Every entry in this file is a machine-learned estimate of what the listed functional would return, not a calculated or measured result. Some random noise has been added.

For Cl at an interstitial site trapped by the vacancy-dopant cluster Mg4V in Si (Fd-3m) (remark: all defects neutral), we find the ML-estimated HSE06 interstitial-to-cluster binding energy to be about 5.7 eV.
Using ML-estimated HSE06, we find that the neutral complex binding energy for substitutional In on the Ge site immediately neighbouring the Hf-on-Si substitution in SiGe is 0.1 eV.
For the binding energy (energy released when two neutral defects form a neutral pair) for the As_Ge substitutional defect next to the O_i defect in SiGe (F-43m), the ML-estimated HSE06 value is 0.6 eV.
As for SiGe, ordered as zinc blende (the real alloy is random) containing substitutional vanadium on the Ge site and substitutional Ag on the Si site as nearest neighbours, the binding energy (drop in energy from two distant neutral defects to one neutral pair) with ML-estimated HSE06 comes out at 1.5 eV.
In ML-estimated HSE06, the attachment energy (one extra neutral interstitial joining a neutral cluster, positive if bound) associated with the vacancy-dopant cluster Be4V in silicon after capturing O at an interstitial site is 2.37 eV.
Property: neutral-interstitial binding energy; system: Si containing an interstitial Mo atom attached to a monovacancy with three Al substituted in its first shell; ML-estimated HSE06 value: 2.5 eV.
The ML-estimated HSE06 prediction for the binding energy (energy released when two neutral defects form a neutral pair) of the nearest-neighbour configuration of an extra B atom between lattice sites and Ta at a site normally held by Ge in Ge is 1.9 eV.
ML-estimated HSE06 predicts the binding energy of the added interstitial for one Na atom in an interstitial position attached to a single C2V defect in Ge (Fd-3m) (remark: all defects neutral) to be 3.25 eV.
Density functional theory with ML-estimated HSE06 puts the pair binding strength (energy by which the neutral pair lies below its separate neutral constituents) for the Au-on-Si substitution adjacent to one Ru atom in an interstitial position in Si (Fd-3m) at about 1.55 eV.
The ML-estimated HSE06 number for the pairwise binding energy of the S interstitial and a single W atom replacing Ge in adjacent positions in the SiGe (F-43m) lattice (remark: all defects neutral) is 1.0 eV.
For reference, the ML-estimated HSE06 total binding energy (neutral cluster relative to all its separate neutral parts, positive if bound) for a vacancy whose nearest neighbours include two B in Ge (Fd-3m) is 0.06 eV.
